Learned estimates of DFT results for possibly hypothetical materials (not calculations).

## amorphous SiO<sub>2</sub>/HfO<sub>2</sub> interface with 10.9×10¹⁴ cations per cm² (50% La, 50% Nb) added as an oxide layer
ML-r²SCAN results
remark: a learned potential made the glass; this method failed a lab check; the HfO2 is largely crystalline
change in threshold voltage: -0.37 V

## amorphous SiO2/HfO2 with an oxide layer of 75% Tl and 25% Mg
ML-r²SCAN results
remark: a learned potential made the glass; this method failed a lab check; the HfO2 is largely crystalline
change in threshold voltage: -1.05 V

## amorphous SiO2/HfO2 with an oxide layer of 50% P and 50% U
ML-r²SCAN results
remark: a learned potential made the glass; this method failed a lab check; the HfO2 is largely crystalline
change in threshold voltage: -0.45 V

## amorphous SiO<sub>2</sub>/HfO<sub>2</sub> with a mixed-oxide dipole layer (50% Dy, 50% Pa)
ML-r²SCAN results
remark: a learned potential made the glass; this method failed a lab check; the HfO2 is largely crystalline
change in threshold voltage: -0.18 V